{"formula": "La10Lu4Pb2Se7", "sg": "Cmce", "xc": "ML-r²SCAN+rVV10", "plasma frequency [eV]": 2.11}